Ga2AsSb(001) covered by TaPd3 / ML-r2SCAN / interface energy E_int 0.4 J/m²
Ge(110) covered by HfNi2Si2 / ML-r2SCAN / interface energy E_int 1.2 J/m²
CdTe(001) covered by HfSi2 / ML-r2SCAN / interface energy E_int 0.3 J/m²
MoSi2 on InP(001) / ML-r2SCAN / interface energy E_int 1.8 J/m²
ScAs on β-Ga2O3(001) / ML-r2SCAN / interface energy E_int -1.5 J/m²
ScSe on CdS(10-10) / ML-r2SCAN / interface energy E_int -1.1 J/m²
InP(110) covered by TiH2 / ML-r2SCAN / interface energy E_int 0.8 J/m²
β-Ga2O3(001) covered by VPt3 / ML-r2SCAN / interface energy E_int 1.5 J/m²
Si(111) covered by ErPt2 / ML-r2SCAN / interface energy E_int -0.1 J/m²
4H-SiC(0001) covered by VN / ML-r2SCAN / interface energy E_int 0.3 J/m²
Ta2Si on BeTe(001) / ML-r2SCAN / interface energy E_int 1.6 J/m²
6H-SiC(0001) covered by V3Pd / ML-r2SCAN / interface energy E_int 1.4 J/m²
ScPd on AlSb(110) / ML-r2SCAN / interface energy E_int 0.2 J/m²
β-Ga2O3(100) covered by HfPd3 / ML-r2SCAN / interface energy E_int 0.1 J/m²
Ni2B on InGaP2(001) / ML-r2SCAN / interface energy E_int 1.0 J/m²
ZnO(000-1) covered by AuSn / ML-r2SCAN / interface energy E_int 0.9 J/m²
Au2Bi on InGaP2(001) / ML-r2SCAN / interface energy E_int 0.4 J/m²
ZnS(110) covered by PdTe2 / ML-r2SCAN / interface energy E_int 0.8 J/m²
InGaP2(001) covered by YGa6 / ML-r2SCAN / interface energy E_int -0.1 J/m²
InP(001) covered by Nb3Sn / ML-r2SCAN / interface energy E_int -0.1 J/m²
Ga2AsP(110) covered by YPt2 / ML-r2SCAN / interface energy E_int 0.4 J/m²
NiSi on Ge(001) / ML-r2SCAN / interface energy E_int 1.3 J/m²
α-Ga2O3(0001) covered by Nb3Ir / ML-r2SCAN / interface energy E_int -0.4 J/m²
Ge(111) covered by ZrB12 / ML-r2SCAN / interface energy E_int 1.4 J/m²